Estimates for ideal, clean interfaces

Crystal, Theory, Remark, Ideal work of separation [J/m²]
TiAl(101) on YF3(001) (β-YF3 structure), ML-predicted r²SCAN+rVV10, this method failed a lab check: a work of adhesion's change between two substrates, 0.74
tetragonal SrMoO4 (001) with a cubic Laves phase PrPt2 (110) overlayer, ML-predicted r²SCAN+rVV10, this method failed a lab check: work of separation, 1.3
wurtz-stannite AgCd2GaS4 (100) with a hexagonal InGaO3 (10-12) overlayer, ML-predicted r²SCAN+rVV10, -, 1.19
Pnnm RuP2(001) on Fddd Ag2SeO4(001), ML-predicted r²SCAN+rVV10, -, 1.73
L10 MnPt (101) with a fcc Cu (111) overlayer, ML-predicted r²SCAN+rVV10, -, 3.24
rhombohedral RbIO3 (11-20) with a tetragonal CuGaS2 (110) overlayer, ML-predicted r²SCAN+rVV10, -, 0.53
P4/mmm PdHg(101) on Pnma NiSi(111), ML-predicted r²SCAN+rVV10, -, 2.53
orthorhombic Y4C5 (010) with a tetragonal TiAl (101) overlayer, ML-predicted r²SCAN+rVV10, -, 3.12
cubic Ca3SnO (110) with a tetragonal NbTe4 (110) overlayer, ML-predicted r²SCAN+rVV10, this method failed a lab check: work of separation, 1.16
I4/mcm Mo5Si3(100) on Pm-3m YbPd(110), ML-predicted r²SCAN+rVV10, -, 2.79
I4/mcm Nb5Ge3(110) on P3121 GeO2(10-10), ML-predicted r²SCAN+rVV10, this method failed a lab check: work of separation, 3.37
orthorhombic Sr2Si (001) with a C15 MgCu2 (111) overlayer, ML-predicted r²SCAN+rVV10, this method failed a lab check: work of separation, 2.15
tetragonal CdSnAs2 (100) with a cubic SrTl (100) overlayer, ML-predicted r²SCAN+rVV10, this method failed a lab check: work of separation, 1.39
tetragonal BaMoO4 (112) with a CsCl-type TlCl (100) overlayer, ML-predicted r²SCAN+rVV10, -, 0.36
Sn(100) on VN(110) (rock salt structure), ML-predicted r²SCAN+rVV10, "this method has passed no lab check, and failed one on pairs that react", 1.75
tetragonal Y2BiO2 (101) with a fcc Pd (111) overlayer, ML-predicted r²SCAN+rVV10, -, 2.04
cubic BaSnO3 (100) with a B2 YAg (100) overlayer, ML-predicted r²SCAN+rVV10, this method failed a lab check: work of separation, 3.77
tetragonal CuAl2 (110) with a fcc Co (100) overlayer, ML-predicted r²SCAN+rVV10, -, 4
Cmcm YSi(010) on I-42m Cu2ZnSiTe4(110), ML-predicted r²SCAN+rVV10, this method failed a lab check: work of separation, 1.65
SiO2 (101) (I-42d) with a rhombohedral Fe2O3 (0001) overlayer, ML-predicted r²SCAN+rVV10, -, 2
Pm-3m LuMg(100) on Fd-3m Ti2C(100), ML-predicted r²SCAN+rVV10, -, 2.34
rhombohedral Pd20Te7 (01-12) with an orthorhombic FeB (210) overlayer, ML-predicted r²SCAN+rVV10, -, 2.38
α-Al (110) with a cubic ZrRh3 (111) overlayer, ML-predicted r²SCAN+rVV10, -, 3.89
Rh (001) in contact with rock salt-type TaN (110), ML-predicted r²SCAN+rVV10, "this method has passed no lab check, and failed one on pairs that react", 5.23
cubic Laves phase ZrW2 (111) with a cubic Ca (100) overlayer, ML-predicted r²SCAN+rVV10, -, 2.37
monoclinic Nb6C5 (021) with a cubic FeRh (100) overlayer, ML-predicted r²SCAN+rVV10, -, 4.08
W (110) in contact with 4H-type SiC (10−10), ML-predicted r²SCAN+rVV10, this method failed its lab check, 3.87
tetragonal YPO4 (100) with a tetragonal CuAu (110) overlayer, ML-predicted r²SCAN+rVV10, this method failed a lab check: work of separation, 0.72
orthorhombic AlTaO4 (010) with a β-WP2 (010) overlayer, ML-predicted r²SCAN+rVV10, this method failed a lab check: work of separation, 0.46
β-K2SO4 (001) with a hexagonal Sr (10-10) overlayer, ML-predicted r²SCAN+rVV10, this method failed a lab check: work of separation, 0.47
rock-salt InTe (100) with an orthorhombic Nb3B4 (101) overlayer, ML-predicted r²SCAN+rVV10, -, 2.13
4H-CdBr2 (0001) with a face-centered cubic Ag (110) overlayer, ML-predicted r²SCAN+rVV10, this method failed a lab check: work of separation, 0.41